Source of all values: a machine-learned model estimating the named method's output, not calculations or measurements. Some random noise has been added.

Surrogate r2SCAN+rVV10 | Fe(110) on Co-terminated FeSi-structured CoSi(111) with 1.1e15 atoms/cm² of N where the two meet (remark: this method has passed no lab check, and failed one on pairs that react) | impurity-modified work of separation | 1.79 J/m2
Property: relaxed film-substrate work of separation; system: the interface between CoAl(110) and ZrO2(-111) (baddeleyite type) containing H at a dose of 9.8e14 cm^-2 (remark: this method failed a lab check: a work of adhesion's change between two substrates); surrogate r2SCAN+rVV10 value: about 0.7 J/m2.
Method: surrogate r2SCAN; property: interface segregation energy (referenced to the dopant inside the semiconductor, negative if the best interface site attracts it); structure: Te occupying one Si site at the Si(110) face beneath a layer of TiCu2Al (relaxed from COD 1541231) (remark: an idealized interface); value: about -1.5 eV.
The surrogate r2SCAN prediction for the segregation energy (dopant energy at the best interface site minus that inside the semiconductor) of the Co_i defect located at the Si(111)/Zr boundary (remark: an idealized interface) is -2.3 eV.
Within the surrogate HSE06 approximation, the Eb (> 0 is attractive) for neutral pair from neutral constituents for F on O's site next to In on Sn's site in alpha-SnO (P4/nmm) takes the value 0.89 eV.
According to surrogate HSE06, the binding energy (drop in energy from two distant neutral defects to one neutral pair) for a defect pair in 1L-MoTe2 with substitutional Bi on the Mo site next to substitutional vanadium on the Te site equals about 2.1 eV.
For reference, the surrogate r2SCAN segregation energy for C at an interstitial site at the plane of contact between ZrAg and Si(100) (remark: an idealized interface) is -3.8 eV.
Density functional theory with surrogate HSE06 puts the binding energy Eb (neutral pair from neutral constituents, energy released on pairing) for the W–Ga complex (W(Cu)–Ga(Cu)) in cuprite (Cu₂O) at about 1.77 eV.
Density functional theory with surrogate r2SCAN puts the relaxed film-substrate work of separation for the Ni(001)/rutile-structured RuO2(110) stack with Al at an areal density of 12.8 nm^-2 between the layers (remark: not checked against measurements) at about 3.19 J/m2.
The short answer is that the surrogate HSE06 binding energy (neutral defects, energy released on pairing) for a vacancy of O next to Mn on Sc's site in cubic Sc2O3 (Ia-3) is 0.88 eV.
The surrogate r2SCAN value of the interface segregation energy for B at an interstitial site sitting between the Ti2Pd (relaxed from COD 1522585) film and the SiGe(100) surface (remark: an idealized interface) is -2.7 eV.
Density functional theory with surrogate r2SCAN puts the relaxed work of separation (cost per unit area of detaching the film, with the impurity on the more favourable face) for TiN(001) on TiO2-terminated cubic perovskite-structured SrTiO3(001) with a sheet density of 2.6e14 Al atoms per cm² between them (remark: not checked against measurements) at 1.07 J/m2.
